Surrogate-model predictions

crystal  symmetry  system  method  result
rock-salt TaC  -  vacancy-assisted Nb on C sites (with V_C)  ML-predicted r2SCAN  migration energy 6.01 eV
InGaAs2  P-4m2  W on interstitial sites [+2], ordered zinc-blende  ML-estimated r2SCAN  migration energy 0.91 eV
ZnSe  F-43m  substitutional S on the Se sublattice diffusing with a Se vacancy in the 0 charge state, zinc-blende  estimated r2SCAN  migration barrier 2.25 eV
GaP  F-43m  Hf migration by the interstitial mechanism, zinc-blende, charge +4  surrogate r2SCAN  diffusion barrier 2.26 eV
HfO2  -  N on interstitial sites carrying total charge +3, polar orthorhombic  estimated HSE06  migration barrier 0.95 eV
SnO2  -  N interstitial with charge -1, rutile  surrogate r2SCAN  migration barrier 1.57 eV
GaN  P63mc  vacancy-assisted Nb on Ga sites (with V_Ga) carrying total charge -1, wurtzite  ML-predicted HSE06  rate-limiting migration barrier 2.77 eV
bixbyite In2O3  -  Ag(i) [+2]  ML-estimated r2SCAN  diffusion barrier 0.85 eV
C  Fd-3m  Ga atom at an interstitial site with charge -1, diamond-cubic  ML-predicted r2SCAN  migration barrier 4.46 eV
Ge  -  substitutional Cl on the Ge sublattice diffusing with a Ge vacancy carrying total charge -1, diamond-cubic  estimated r2SCAN  long-range migration barrier 1.52 eV
4H-SiC  -  As_Si bound to a nearest-neighbour Si vacancy in charge state 0  ML-estimated r2SCAN  rate-limiting migration barrier 4.64 eV
fluorite CaF2  -  Ge_i in charge state 0  surrogate r2SCAN  kinetic barrier to long-range diffusion 0.88 eV
GaSb  F-43m  Sn in interstitial configuration, q = +1, zinc-blende  ML-predicted r2SCAN  energy barrier for diffusion (excluding formation) 0.96 eV
Si  Fd-3m  Ga_Si + V_Si complex with charge +1, diamond-cubic  ML-estimated HSE06  migration barrier 1.51 eV
AlAs  -  Zr in interstitial configuration in the +2 charge state, zinc-blende  ML-estimated HSE06  activation energy for migration 1.95 eV
ZrO2  -  diffusing Ag interstitials in the +2 charge state, tetragonal  ML-predicted r2SCAN  diffusion barrier 1.93 eV
Al2O3  R-3c  0 state of S atom at an interstitial site, corundum  ML-r2SCAN  kinetic barrier to long-range diffusion 1.53 eV
rock-salt MgO  -  vacancy-mediated Se_O (V_O partner) in charge state +2  ML-predicted r2SCAN  long-range migration barrier 2.92 eV
La2O3  P-3m1  migration of interstitial Re, hexagonal, charge +3  ML-r2SCAN  long-range migration barrier 1.9 eV
quartz-type GeO2  -  Co_i(+1)  estimated HSE06  diffusion barrier 0.28 eV
Cu2O  Pn-3m  chromium migration by the interstitial mechanism, cuprite, charge +2  ML-estimated r2SCAN  kinetic barrier to long-range diffusion 0.73 eV
BAs  -  Pt_i(0), zinc-blende  surrogate HSE06  activation energy for migration 1.29 eV
zinc-blende ZnS  -  interstitial Cl atom [+3]  estimated HSE06  rate-limiting migration barrier 1.3 eV
GaAs  -  Ta atom at an interstitial site, q = +2, zinc-blende  ML-predicted r2SCAN  migration barrier 1.82 eV